Machine-learning estimates, not calculations

P63/mmc Tl(0001) on I41/amd Sn(100) | ML-r2SCAN+rVV10 | work of separation 0.9 J/m²
P63/mmc Ru(0001) on I-42d ZnSnP2(101) | ML-r2SCAN+rVV10 (remark: this method failed a lab check: work of separation) | work of separation 2.7 J/m²
Sb2O3(100) covered by Co(0001) | ML-r2SCAN+rVV10 (remark: this method failed a lab check: a work of adhesion's change between two substrates) | work of separation 0.67 J/m²
Ga4GeO8(20-1)/BaAgP(0001) interface | ML-r2SCAN+rVV10 | work of separation 1.02 J/m²
ErSb(100)/LiO(10-12) interface | ML-r2SCAN+rVV10 (remark: this method failed a lab check: work of separation) | work of separation 2.51 J/m²
InBi(001)/Re(10-10) interface | ML-r2SCAN+rVV10 | work of separation 2.19 J/m²
perovskite CaSnO3(001)/tetragonal PbTiO3(100) interface | ML-r2SCAN+rVV10 | work of separation 1.91 J/m²
Fe(110)/V2AlC(0001) interface | ML-r2SCAN+rVV10 | work of separation 5.49 J/m²